Machine-learning estimates, not calculations

formula  theory  remark  result
Cmcm SrSn(001) on Fm-3m GeTe(110)  ML-estimated r²SCAN+rVV10  this method failed a lab check: work of separation  work of separation (WoS) 0.95 J/m²
R-3m KLaTe2(10-14) on Immm Sr2PdO3(001)  ML-estimated r²SCAN+rVV10  -  work of separation (WoS) 0.55 J/m²
TiGe$_{2}$(010) [Fddd]/MgAl$_{2}$C$_{2}$(0001) [P$\bar{3}$m1] junction  ML-estimated r²SCAN+rVV10  this method failed a lab check: work of separation  work of separation (WoS) 1.23 J/m²
PtCoO$_{2}$(01$\bar{1}$2) [R$\bar{3}$m]/CsICl$_{2}$(01$\bar{1}$2) [R$\bar{3}$m] junction  ML-estimated r²SCAN+rVV10  this method failed a lab check: work of separation  work of separation (WoS) 0.7 J/m²
Mo$_{3}$B$_{2}$(100) [P4/mbm]/PdHg(111) [P4/mmm] junction  ML-estimated r²SCAN+rVV10  -  work of separation (WoS) 3.16 J/m²
CuTe(001) [Pmmn]/MgPd(100) [Pm$\bar{3}$m] junction  ML-estimated r²SCAN+rVV10  -  work of separation (WoS) 1.32 J/m²
Rh$_{2}$P(110) [Fm$\bar{3}$m]/CoAsS(010) [Pca2$_{1}$] junction  ML-estimated r²SCAN+rVV10  this method failed a lab check: work of separation  work of separation (WoS) 1.75 J/m²
Ni$_{2}$Ge(101) [Pnma]/TiSb$_{2}$(110) [I4/mcm] junction  ML-estimated r²SCAN+rVV10  -  work of separation (WoS) 2.48 J/m²
CoSi$_{2}$(110) [Fm$\bar{3}$m]/Fe$_{3}$Al(100) [Fm$\bar{3}$m] junction  ML-estimated r²SCAN+rVV10  -  work of separation (WoS) 3.98 J/m²
Immm V3B4(001) on I4/mmm BaO2(110)  ML-estimated r²SCAN+rVV10  this method failed a lab check: work of separation  work of separation (WoS) 4.07 J/m²
Al(111) [Fm$\bar{3}$m]/NdHg(111) [Pm$\bar{3}$m] junction  ML-estimated r²SCAN+rVV10  -  work of separation (WoS) 1.99 J/m²
Na(110) deposited on YF$_{3}$(111) (β-YF3 type)  ML-estimated r²SCAN+rVV10  this method failed a lab check: a work of adhesion's change between two substrates  interfacial cleavage energy 0.6 J/m²
Zr(0001) [P6$_{3}$/mmc]/Co(10$\bar{1}$0) [P6$_{3}$/mmc] junction  ML-estimated r²SCAN+rVV10  -  work of separation (WoS) 4.49 J/m²
YP(100) [Fm$\bar{3}$m]/Y$_{2}$C$_{3}$(110) [I$\bar{4}$3d] junction  ML-estimated r²SCAN+rVV10  -  work of separation (WoS) 1.58 J/m²
Bi$_{2}$Al$_{4}$O$_{9}$(010) [Pbam]/SrTa$_{2}$O$_{6}$(100) [Pnma] junction  ML-estimated r²SCAN+rVV10  -  work of separation (WoS) 0.94 J/m²
La$_{10}$Si$_{8}$O$_{3}$(10$\bar{1}$0) [P6/mmm]/Si$_{2}$N$_{2}$O(100) [Cmc2$_{1}$] junction  ML-estimated r²SCAN+rVV10  this method failed a lab check: work of separation  work of separation (WoS) 2.93 J/m²